Estimated by a model fitted to DFT

ML-r2SCAN meta-GGA gives Ba migration by the interstitial mechanism in HfO2 in P21/c (monoclinic, charge +2) a migration barrier of 2.21 eV.